C$_{6}$H$_{11}$NO$_{4}$ in C2, No. 5; ML-r2SCAN+rVV10; conduction-band effective mass: 5.8 m0